Output of a DFT surrogate (not calculations):

Q: What does ML-r2SCAN+rVV10 with HSE06 band edges give for I-4 ZnGa2Se4(100) on I4/mmm BaO2(001)?
A: The band offset VBM(ZnGa2Se4) − VBM(BaO2) is -1.0 eV.

Q: What does ML-r2SCAN+rVV10 with HSE06 band edges give for R-3m AgInO2(01-12) on F-43m InSb(110)?
A: The band offset VBM(AgInO2) − VBM(InSb) is -1.6 eV.

Task: estimate the ML-r2SCAN+rVV10 with HSE06 band edges result for Pca21 HfO2(100) on Pc Ag2ZnSiS4(010), fit 2.
Answer: band offset VBM(HfO2) − VBM(Ag2ZnSiS4) -2.3 eV

Task: estimate the ML-r2SCAN+rVV10 with HSE06 band edges result for a β-In2S3(001)/tetragonal BaO2(001) junction.
Answer: band offset VBM(In2S3) − VBM(BaO2) 0.1 eV

Task: estimate the ML-r2SCAN+rVV10 with HSE06 band edges result for a rock-salt MgO(100)/tetragonal BaHfN2(001) junction, fit 2.
Answer: band offset VBM(MgO) − VBM(BaHfN2) -2.4 eV

Task: estimate the ML-r2SCAN+rVV10 with HSE06 band edges result for P212121 BaGeO3(001) on I-42d CuGaS2(101).
Answer: band offset VBM(BaGeO3) − VBM(CuGaS2) -2.6 eV

Task: estimate the ML-r2SCAN+rVV10 with HSE06 band edges result for a hexagonal CuI(10-10)/cubic CdF2(111) junction.
Answer: band offset VBM(CuI) − VBM(CdF2) 4.2 eV

Task: estimate the ML-r2SCAN+rVV10 with HSE06 band edges result for F-43m HoAuSn(110) on Cmc21 Bi2GeO5(100), fit 3 (remark: 4f levels left out).
Answer: band offset VBM(HoAuSn) − VBM(Bi2GeO5) 3.0 eV

Task: estimate the ML-r2SCAN+rVV10 with HSE06 band edges result for Fm-3m Ar(100) on R-3m RbLaO2(0001).
Answer: band offset VBM(Ar) − VBM(RbLaO2) -7.2 eV

Q: What does ML-r2SCAN+rVV10 with HSE06 band edges give for an orthorhombic Sc2Se3(001)/orthorhombic FeSe2(101) junction?
A: The band offset VBM(Sc2Se3) − VBM(FeSe2) is -0.1 eV.

Task: estimate the ML-r2SCAN+rVV10 with HSE06 band edges result for a hexagonal K3Bi(10-10)/hexagonal MoS2(0001) junction.
Answer: band offset VBM(K3Bi) − VBM(MoS2) 1.1 eV

Q: What does ML-r2SCAN+rVV10 with HSE06 band edges give for a cubic GaP(110)/tetragonal AlInAs2(100) [zincblende (110)] junction?
A: The band offset VBM(GaP) − VBM(AlInAs2) is -0.3 eV.

Task: estimate the ML-r2SCAN+rVV10 with HSE06 band edges result for Pnma BaH2(011) on Fd-3m Bi2Sn2O7(110).
Answer: band offset VBM(BaH2) − VBM(Bi2Sn2O7) 1.0 eV

Task: estimate the ML-r2SCAN+rVV10 with HSE06 band edges result for a cubic LiBr(100)/cubic BP(110) junction.
Answer: band offset VBM(LiBr) − VBM(BP) -1.9 eV

Q: What does ML-r2SCAN+rVV10 with HSE06 band edges give for P42/m PdS(001) on Fm-3m SrF2(110)?
A: The band offset VBM(PdS) − VBM(SrF2) is 3.5 eV.

Q: What does ML-r2SCAN+rVV10 with HSE06 band edges give for a cubic CsCl(100)/rhombohedral InSe(0001) junction?
A: The band offset VBM(CsCl) − VBM(InSe) is -1.3 eV.

Task: estimate the ML-r2SCAN+rVV10 with HSE06 band edges result for a cubic Rb2Se(111)/orthorhombic BaTiO3(100) junction.
Answer: band offset VBM(Rb2Se) − VBM(BaTiO3) 2.3 eV

Q: What does ML-r2SCAN+rVV10 with HSE06 band edges give for a rhombohedral ZnPtF6(01-12)/trigonal BaSb2O6(11-20) junction?
A: The band offset VBM(ZnPtF6) − VBM(BaSb2O6) is 0.0 eV.

Q: What does ML-r2SCAN+rVV10 with HSE06 band edges give for a tetragonal CsAgO(110)/α-GaGeTe(0001) junction?
A: The band offset VBM(CsAgO) − VBM(GaGeTe) is -0.2 eV.

Q: What does ML-r2SCAN+rVV10 with HSE06 band edges give for a rhombohedral TlBiTe2(0001)/monoclinic As2Se3(010) junction?
A: The band offset VBM(TlBiTe2) − VBM(As2Se3) is 1.3 eV.

Task: estimate the ML-r2SCAN+rVV10 with HSE06 band edges result for a hexagonal BaNiO3(10-10)/hexagonal AgCoO2(0001) junction.
Answer: band offset VBM(BaNiO3) − VBM(AgCoO2) -1.3 eV

Task: estimate the ML-r2SCAN+rVV10 with HSE06 band edges result for a tetragonal Dy2O2Te(101)/rhombohedral InSe(0001) junction (remark: 4f levels left out).
Answer: band offset VBM(Dy2O2Te) − VBM(InSe) 1.3 eV

Task: estimate the ML-r2SCAN+rVV10 with HSE06 band edges result for an orthorhombic SrH2(100)/tetragonal PbTiO3(210) junction.
Answer: band offset VBM(SrH2) − VBM(PbTiO3) 0.3 eV

Q: What does ML-r2SCAN+rVV10 with HSE06 band edges give for a trigonal ZrS2(0001)/cubic RbGeI3(110) junction?
A: The band offset VBM(ZrS2) − VBM(RbGeI3) is -1.6 eV.